Values estimated by a neural network for real and hypothetical materials (not calculations):

## InGaO3 (10-10) on GaPO4 (10-10)
ML-r2SCAN+rVV10 with HSE06 band edges results
valence-band offset (InGaO3 minus GaPO4): 2.65 eV

## MgO/CdZnO (6.25% Cd) heterojunction on ZnO(0001)
ML-HSE06 + SOC results
remark: this method failed a lab check
conduction-band offset (Cd0.0625Zn0.9375O minus MgO): -1.48 eV

## Ru (0001)/W-terminated W2B (001) (CuAl2 structure)
ML-r2SCAN+rVV10 results
remark: this method failed a lab check
work of interfacial separation per unit area: 6.14 J/m²

## Mo1 O12 Sb2 Sr2 Ti1 (P3, No. 143)
ML-HSE06 results
formation energy: -2.28 eV/atom

## BiOCl (001) grown on cubic TaN (100)
ML-r2SCAN+rVV10 results
remark: this method failed a lab check
interface separation energy: 0.70 J/m²

## GePt5 (R-3m)
ML-r2SCAN results
estimated Eg: 0.00 eV

## Li1 Te2 Y1 (R-3m, No. 166), Mg on the Y site
ML-HSE06 results
remark: further charges may be stable
(-/0) acceptor level above the valence band: 0.01 eV

## I4/mmm Ba4Sb2O(001) on Pnnm RuP2(101), fit 2
ML-r2SCAN+rVV10 with HSE06 band edges results
valence-band offset (Ba4Sb2O minus RuP2): 0.14 eV

## spinel ZnCo2O4(100)
ML-r2SCAN+U results
valence band maximum below the vacuum level: 5.34 eV

## La1 O9 Ta3 (Pnma, No. 62), Cu on the La site, growth conditions most conducive to defect formation
ML-r2SCAN with HSE06 band edges results
remark: further charges may be stable
defect formation energy at mid-gap: 1.53 eV

## Ag3 Br12 F18 Li5 Mg10 Na2 (P1, No. 1)
ML-r2SCAN results
effective mass of electrons: 0.51 m₀

## Ge3 Si13 (P1, No. 1), Sn on the Ge site, growth conditions most conducive to defect formation
ML-r2SCAN with HSE06 band edges results
remark: further charges may be stable
defect formation energy at mid-gap: 0.48 eV

## Au2 Mg1 Sr2 (Immm, No. 71)
ML-r2SCAN results
formation energy: -0.66 eV/atom

## Am1 B1 Mo1 O6 (P2_1/c, No. 14)
ML-HSE06 results
estimated Eg: 3.00 eV

## RuAl (110)/HfGeO4 (001) (scheelite structure)
ML-r2SCAN+rVV10 results
remark: this method failed a lab check
work of interfacial separation per unit area: 1.48 J/m²

## Al18 Re1 Se3 Zn3 (P4/mmm, No. 123)
ML-r2SCAN results
bulk modulus: 77 GPa